These calculated values have been blurred a little, so none is exact

crystal	symmetry	case	theory	remark	result
ordered ferroelectric ZrHfO4	-	migration of the gold interstitial, triply positive	approximate DFT (r2SCAN)	r2SCAN's barrier changed by +0.33 eV from the smaller supercell to the larger, so it may not be converged in the cell's size	migration energy (Em) parallel to [1 0 0] 1.42 eV
m-HfO2	-	S_O–Nb_Hf complex	approximate hybrid DFT (HSE06)	a level of Nb_Hf–S_O may be missing	binding energy of the complex (neutral pair from neutral constituents, energy cost of separating the pair) -0.27 eV
wurtzite AlN	-	Va_Al–Sc_Al complex	approximate hybrid DFT (HSE06)	Sc_Al–v_Al can rearrange into a lower defect; v_Al can rearrange into a lower defect	binding energy of the complex (Sc_Al (q = 0) + Va_Al (q = -3) → (Sc_Al-Va_Al) (q = -3), energy cost of separating the pair) 0.6 eV
α-Al2O3	#167	Ge_Al–C_O complex	approximate hybrid DFT (HSE06)	C_O–Ge_Al(+3) has rearranged away from the named sites	trap level Et − Ev (+3/+1) 2.66 eV
4H-SiC	-	Va_Si–Sc_Si complex	approximate hybrid DFT (HSE06)	Sc_Si–v_Si(-3) can rearrange into a lower defect; Sc_Si–v_Si(-4) may not be converged; Sc_Si–v_Si can rearrange into a lower defect	trap level Et − Ev (-3/-4) 3.47 eV
α-GaN	-	Va_Ga–Al_Ga complex	approximate hybrid DFT (HSE06)	-	binding energy of the complex (Al_Ga (q = 0) + Va_Ga (q = 0) → (Al_Ga-Va_Ga) (q = 0), energy cost of separating the pair) 0.05 eV
cubic BN	-	Be_B–Be_B complex	approximate hybrid DFT (HSE06)	-	trap depth Ec − Et (-1/-2) 4.57 eV
GeO2	P42/mnm	Cu migration by the interstitial mechanism, rutile, charge +2, unpaired electrons: 1	approximate DFT (r2SCAN)	-	migration energy (Em) parallel to [0 0 1] 0.18 eV
quartz (SiO2)	#154	H_i–Mg_Si complex	approximate hybrid DFT (HSE06)	-	trap level Et − Ev (0/-1) 2.18 eV
monoclinic ZrO2	-	Ta_Zr–Hf_Zr complex	approximate hybrid DFT (HSE06)	-	binding energy of the complex (Hf_Zr (q = 0) + Ta_Zr (q = +1) → (Hf_Zr-Ta_Zr) (q = +1), energy cost of separating the pair) 0.13 eV
CuAu-I ordered InGaAs2	P-4m2	Be on Ga's site next to S on As's site, an ordered alloy	approximate hybrid DFT (HSE06)	-	binding energy of the complex (EF at midgap, energy cost of separating the pair) 0.67 eV
ZnGaInO4	#10	Li_Zn–Li_Zn complex, an ordered alloy	approximate hybrid DFT (HSE06)	-	trap level Et − Ev (-1/-2) 1.18 eV
diamond-cubic Ge	-	Va_Ge–B_Ge complex	approximate hybrid DFT (HSE06)	-	binding energy of the complex (neutral pair from neutral constituents, energy cost of separating the pair) 0.46 eV
β-Si3N4	P63/m	C on N's site next to C on Si's site	approximate hybrid DFT (HSE06)	-	binding energy of the complex (C_N (q = 0) + C_Si (q = 0) → (C_N-C_Si) (q = 0), energy cost of separating the pair) 0.78 eV
BeO	P63mc	Zn migration by the interstitial mechanism, wurtzite, charge +2	approximate DFT (r2SCAN)	-	Em in the (0 0 1) plane 0.94 eV
monoclinic Ga2O3	-	N_O–Ca_Ga complex	approximate hybrid DFT (HSE06)	-	binding energy of the complex (Ca_Ga (q = -1) + N_O (q = -1) → (Ca_Ga-N_O) (q = -2), energy cost of separating the pair) -0.56 eV